# Machine-learning estimates (not first-principles results)

With ML-r²SCAN, we obtain for Sc₂ZrSiCu₂Au₃ [Amm2] a R(550 nm) of 52.3 %.